Machine-learning estimates for real and hypothetical materials (not simulated directly):

Within ML-r²SCAN+U, sodium magnesium ruthenium oxide (NaMgRuO4) (No. 74) is found to have a shear modulus of 45 GPa.
Within ML-r²SCAN, intermetallic Zr5Zn2 (No. 15) is found to have a shear modulus of 35 GPa.
Within ML-r²SCAN, lanthanum zinc germanide (LaZnGe) (No. 42) is found to have a shear modulus of 53 GPa.
barium beryllium silicide (BaBeSi) (No. 194) was studied in ML-r²SCAN+rVV10, where its shear modulus equals 38 GPa.
CdGa6O18SeZn5 (No. 12) was studied in ML-r²SCAN, where its shear modulus equals 64 GPa.
Within ML-r²SCAN, Ag3Au5Pd2Sc2Ti (No. 166) is found to have a shear modulus of 33 GPa.
Within ML-r²SCAN+U, Ba3Cu3InO12Sc3 (No. 23) is found to have a shear modulus of 64 GPa.
Within ML-r²SCAN, intermetallic ZrFePd2 (No. 139) is found to have a shear modulus of 66 GPa.